- Sn2RhY2 (space group C2/m), neutral vacancy on the Rh sublattice, Rh-rich: ML-r²SCAN change in total magnetization 0.01 Bohr magnetons
- MnTi3Se6 (space group Cmmm), neutral Ti vacancy, Ti-rich: ML-r²SCAN change in total magnetization 0.42 Bohr magnetons
- Ti3YPb2O9 (space group Cmmm), neutral vacancy on the Pb sublattice, Pb-rich: ML-r2SCAN+U change in total magnetization 0.00 Bohr magnetons
- K3AsO3Se (space group P2_1/m), neutral vacancy on the O sublattice, O-rich: ML-r²SCAN change in total magnetization 0.00 Bohr magnetons